Neural-network predictions for known or invented materials (not simulated directly).

ML-r²SCAN run on VB2O4 [C2/c], neutral O vacancy, O-rich finished: ΔE_f = 6.3 eV
ML-r2SCAN+rVV10 run on hexagonal NbN (10-11)/fcc Au (111) (remark: this method failed a lab check) finished: W_sep = 3.4 J/m²